Estimates, from a fitted model

Each compound, then its ML-estimated energy gap [electron-volts]
RhPS₄: 1.65
CuLu₂SrO₅: 2.29
Fe₀.₉₆Co₀.₀₄V₂O₄: 1.29
Ba₂As₁.₈Sb₀.₂S₅: 2.08
CdBiIO₂: 2.57
SnMgAs₂: 1.11
InGaNa₀.₃Cu₀.₇S₃.₅: 2.09
Zn₃CeAs₃: 0.33
Rb₂LiCr₀.₉Fe₀.₁F₆: 4.11
Li₀.₁₆Zn₀.₉Ge₁.₁Ga₀.₈₄N₃: 3.13
Ba₃K₁.₉Rb₀.₁Sn₂S₈: 2.86
TiIn₂K₂S₆: 2.02
Tl₈Te₃Se₆S: 1.00
Cs₂AgBiBr₂.₁₃I₃.₈₇: 2.04
Zr0.1Hf0.9O2: 5.53
La₈P₂S₁₅: 2.64
Na₃As₀.₂P₀.₈Se₄ (space group #217): 2.45
Rb2SnBr3I3 (space group Fm-3m): 1.61
ZnTa₂Ba₃Te₉: 0.49
TmAlV2O8: 3.28
Co0.51Fe0.49O: 2.53
CrY₀.₁₂Bi₁.₈₈Br₂O₁₁: 2.71
HInO: 2.43
AlNaS₂: 4.34